Within ML-r2SCAN meta-GGA, Cd2HgPt3 in Cmcm, orthorhombic is found to have a stiffness coefficient c33 of 217 GPa.

Within ML-r2SCAN meta-GGA, Ca8Ge3LaS3Se7 in Pmma, orthorhombic is found to have a stiffness coefficient c33 of 106 GPa.